PtTe–ML SnO interface by ML-r2SCAN+rVV10 -> unrelaxed W_sep 0.28 J/m2
Al(110)–ML ZrS3 interface by ML-r2SCAN+rVV10 -> unrelaxed W_sep 1.38 J/m2